A fitted model's guesses for materials that may not exist (not simulated directly):

| formula | space group | system | functional | lattice thermal conductivity [W/(m K)] |
|---|---|---|---|---|
| tetragonal MoVAlO₆ | P4₂nm | T = 300 K | ML-r²SCAN+U | 7.0 |
| CuCo2(VO4)2 | P-1 | at 300 K | ML-r²SCAN+U | 6.1 |
| rhombohedral PdCaF₆ | R3̄ | T = 300 K | ML-r2SCAN meta-GGA | 1.86 |
| HoCuW2O8 | P2/c | at 300 K | ML-r²SCAN+U | 1.55 |